Within ML-r2SCAN with HSE06 band edges, Gd_Nb in monoclinic GdNbO4 in P2/c (remark: further charges may be stable) is found to have a charge-state transition level (-/0) referenced to the VBM of 1.15 eV.